Approximate values from a learned model for possibly hypothetical materials:

Calculations on C$_{12}$H$_{12}$N$_2$ (No. 2) with ML-r²SCAN+rVV10 (remark: without LO-TO splitting) yield a highest zone-center phonon frequency of 3229 cm-1.
Calculations on Bi$_8$K$_3$NpS$_{18}$Y$_2$ (No. 12) (absolute temperature 300 K) with ML-r²SCAN+rVV10 yield an isotopically pure lattice thermal conductivity of 1.21 W/(m K).
Calculations on Fe$_5$Pd$_4$ (No. 139) with ML-r2SCAN yield a plasma frequency of 5.86 eV.
Calculations on hexagonal Nb$_3$Se$_4$(10-10) on an orthorhombic KNbO$_3$(100) substrate with ML-r²SCAN+rVV10 (remark: this method failed a lab check) yield a work of separation of 1.04 J/m².
Calculations on the interface between Be$_3$Mo and a-HfSiO$_4$ with ML-r2SCAN (remark: a learned potential made the glass; this method failed a lab check) yield an effective work function of 4.00 eV.
With ML-r2SCAN, we obtain for a neutral yttrium monovacancy (VY) in Y$_5$Zn$_6$Zr (No. 65) (Y-rich) a formation energy of 2.19 eV.
Calculations on FeGeNi(11-20) surface (No. 160) with ML-r2SCAN yield a surface energy of 1.48 J/m2.
With ML-r²SCAN+rVV10, we obtain for MoNb$_2$O$_6$(0001) surface (No. 162) a surface energy of 1.20 J/m2.